Neural-network predictions for materials that may not exist.

Tl2Ba3Mn4O12 in C2/m; ML-hybrid DFT (HSE06); estimated E_gap: 2.82 eV
Cs2 F9 Sb3 Se3 Te1 in Fm-3m; ML-hybrid DFT (HSE06); estimated E_gap: 2.53 eV
Cs1 F7 Pb2 Rb2 in P4; ML-hybrid DFT (HSE06); estimated E_gap: 4.55 eV
Bi2 Ni7 P2 Sn1 in I4/mmm; ML-hybrid DFT (HSE06); estimated E_gap: 0.00 eV
Ga1 Mg2 N4 P1 in Pmn2_1; ML-DD-r2SCANH with spin-orbit coupling; estimated E_gap: 4.83 eV
Ge3 S3 Se9 V1 Zn4 in P2_1; ML-hybrid DFT (HSE06); estimated E_gap: 1.87 eV
Cu2Cr3HfS8 in Pmna; ML-HSE06+D3; estimated E_gap: 0.00 eV
Hg2 O4 U1 in P-1; ML-hybrid DFT (HSE06); estimated E_gap: 2.50 eV
Na23 Nb8 O32 in P1; ML-hybrid DFT (HSE06); estimated E_gap: 2.04 eV
Ag3 Lu2 O6 Rh1 in C2/m; ML-hybrid DFT (HSE06); estimated E_gap: 2.77 eV
C21H16ClNO in P-1; ML-G0W0 with spin-orbit coupling; estimated E_gap: 4.37 eV
Ba2 Ge1 O6 Sn1 in Fm-3m; ML-G0W0 with spin-orbit coupling; estimated E_gap: 2.26 eV
In1 La3 Se6 in P2_12_12; ML-DD-RSH-CAM with spin-orbit coupling; estimated E_gap: 1.52 eV
Ba2 I5 Rb1 in I4/mcm; ML-hybrid DFT (HSE06); estimated E_gap: 4.23 eV
Ag1 Nb1 O7 Se2 in Cmcm; ML-hybrid DFT (HSE06); estimated E_gap: 3.03 eV
Bi6 La2 O15 Te9 in P4_2/m; ML-GW (G0W0@r2SCAN); estimated E_gap: 1.45 eV